Estimates, from a fitted model

For each compound: ML-estimated characteristic Debye temperature [kelvin]; ML-estimated highest phonon frequency [cm⁻¹]
Ho3SnP2: 303, 286
CeGeBN: 383, 966
SiW: 491, 442
LaNi2Ge0.9P1.1: 377, 313
LaNiAu: 180, 186
BaAg2GeTe4: 146, 222
TaSe1.5S0.5: 203, 353
LaRh4Ga12: 319, 278
Eu5Si2Ga: 199, 220
Fe7Ta3: 404, 365
Nb2.1Mn0.9: 363, 300
RbH4Te3N3C3O: 161, 3293
SmFe4S8: 352, 424
SrNdCuSe3: 228, 191
KSi2NO6: 411, 1456
Ge2OSe: 223, 604